| Compound | Theory | Remark | n-type barrier height [eV] |
|---|---|---|---|
| WRh₃/4H-SiC(0001) Schottky contact | ML-r²SCAN with HSE06 band edges | this method failed a lab check | 1.83 |
| ScIr₂/AlGaN₂(0001) Schottky contact | ML-r²SCAN with HSE06 band edges | this method failed a lab check | 1.53 |
| NbB₂/SiGe(100) Schottky contact | ML-r²SCAN with HSE06 band edges | this method failed a lab check | 0.66 |
| WN/Si(100) Schottky contact, with interfacial Ge | ML-r²SCAN with HSE06 band edges | this method failed a lab check | 0.39 |
| NiBi₂/InGaP₂(001) Schottky contact | ML-r²SCAN with HSE06 band edges | this method failed a lab check | 0.93 |
| PdCu3 on ZnO(0001) | ML-r²SCAN with HSE06 band edges | this method failed a lab check | 0.45 |
| TiGa₃/CdZnTe₂(001) Schottky contact | ML-r²SCAN with HSE06 band edges | this method failed a lab check | 0.65 |
| Sc₃CoC₄/c-BN(110) Schottky contact | ML-r²SCAN with HSE06 band edges | this method failed a lab check | 2.82 |
| LaSe on 3C-SiC(001) | ML-r²SCAN with HSE06 band edges | this method failed a lab check | 0.71 |
| Ag₃Sb/Si(111) Schottky contact | ML-r²SCAN with HSE06 band edges | this method failed a lab check | 0.69 |
| ZrPt₃/CdS(0001) Schottky contact | ML-r²SCAN with HSE06 band edges | this method failed a lab check | 0.02 |
| LaC₂/Ge(110) Schottky contact | ML-r²SCAN with HSE06 band edges | this method failed a lab check | 0.52 |
| Pd₂B/GaSb(100) Schottky contact | ML-r²SCAN with HSE06 band edges | this method failed a lab check | 0.38 |
| YCu₅/GaSb(100) Schottky contact | ML-r²SCAN with HSE06 band edges | this method failed a lab check | 0.16 |
| Mg₂Y/3C-SiC(110) Schottky contact | ML-r²SCAN with HSE06 band edges | this method failed a lab check | 0.61 |
| TaIr₃/InP(100) Schottky contact | ML-r²SCAN with HSE06 band edges | this method failed a lab check | 0.41 |
| PdGa/β-Ga₂O₃(100) Schottky contact | ML-r²SCAN with HSE06 band edges | this method failed a lab check | 0.56 |
| Gd₃Si₅/H-terminated diamond(110) Schottky contact | ML-r²SCAN with HSE06 band edges | this method failed a lab check; 4f levels left out | 4.30 |
| NiB/ZnTe(001) Schottky contact | ML-r²SCAN with HSE06 band edges | this method failed a lab check | 1.21 |
| Y/ZnO(0001) Schottky contact | ML-r²SCAN with HSE06 band edges | this method failed a lab check | 0.13 |
| Mo₂N/ZnO(101̄0) Schottky contact | ML-r²SCAN with HSE06 band edges | this method failed a lab check | 0.01 |
| TaCr₂/InGaP₂(001) Schottky contact | ML-r²SCAN with HSE06 band edges | this method failed a lab check | 0.79 |
| ErPt₂/InAlP₂(001) Schottky contact | ML-r²SCAN with HSE06 band edges | this method failed a lab check; 4f levels left out | 0.90 |
| PtTe₂/AlN(0001) Schottky contact | ML-r²SCAN with HSE06 band edges | this method failed a lab check | 1.64 |